CrGd<sub>2</sub>SbO<sub>7</sub> (Imma) was studied in ML-r2SCAN+U, where its phonon free energy F<sub>ph</sub>(298 K) equals 39 meV per atom.